Output of a DFT surrogate for materials that may not exist (not calculations).

We ran ML-HSE06+SOC on Al0.625Ga0.375P/Al0.75Ga0.25As0.125P0.875 on In0.125Ga0.875P(001) (remark: this method failed a lab check) and found that its ΔEc (Al0.75Ga0.25As0.125P0.875 relative to Al0.625Ga0.375P) is -0.04 eV.